Machine-learning estimates, not calculations

Crystal	Symmetry	System	Method	Result
molybdenite (MoS2)	P6_3/mmc, no. 194	S–Ti defect pair (S_{Mo}–Ti_{Mo})	ML-predicted HSE06	binding energy (positive if they attract) (S_Mo(0) + Ti_Mo(-2) → S_Mo–Ti_Mo(-2)) 0.35 eV
ZnTe	-	Ag–vacancy defect pair (Ag_{Zn}–v_{Te})	ML-predicted HSE06	binding energy (positive if they attract) (Ag_Zn(-1) + v_Te(+2) → Ag_Zn–v_Te(+1)) 0.95 eV
zircon-type HfSiO4	-	C–Y defect pair (C_{Hf}–Y_{Hf})	estimated HSE06	binding energy (positive if they attract) (C_Hf(-4) + Y_Hf(-1) → C_Hf–Y_Hf(-5)) -0.88 eV
zinc-blende GaSb	F-43m	Cd on Ga's site next to interstitial Co	surrogate HSE06	binding energy (positive if they attract) (between neutral defects) 1.11 eV
MgO	-	Ga–Sn defect pair (Ga_{Mg}–Sn_{Mg})	surrogate HSE06	binding energy (positive if they attract) (between neutral defects) 0.41 eV
α-quartz GeO2	P3_121, no. 152	Sr–Ti defect pair (Sr_{Ge}–Ti_{Ge})	estimated HSE06	binding energy (positive if they attract) (Sr_Ge(-2) + Ti_Ge(0) → Sr_Ge–Ti_Ge(-2)) 0.23 eV
AlN	-	Ga–Mn defect pair (Ga_{Al}–Mn_{Al})	surrogate HSE06	binding energy (positive if they attract) (between neutral defects) 0.01 eV
InGaZnO4	P2/m, no. 10	Cd–Ga defect pair (Cd_{In}–Ga_{In}), long-range-ordered alloy	estimated HSE06	binding energy (positive if they attract) (Fermi level at the conduction band's bottom) 0.03 eV
4H-SiC	P6_3mc, no. 186	N–W defect pair (N_{C}–W_{C})	ML-predicted HSE06	binding energy (positive if they attract) (between neutral defects) 0.58 eV
alpha-quartz SiO2	P3221	Sc on Si's site next to interstitial O	surrogate HSE06	binding energy (positive if they attract) (Fermi level at the conduction band's bottom) -0.97 eV
monoclinic HfO2	P2_1/c, no. 14	complex formed by As incorporated on the Hf sublattice and interstitial vanadium	ML-HSE06	binding energy (positive if they attract) (between neutral defects) 2.56 eV
ordered Hf0.5Zr0.5O2	Pc, no. 7	Al–Re defect pair (Al_{Zr}–Re_{Zr}), long-range-ordered alloy	ML-estimated HSE06	binding energy (positive if they attract) (Fermi level at mid-gap) 0.52 eV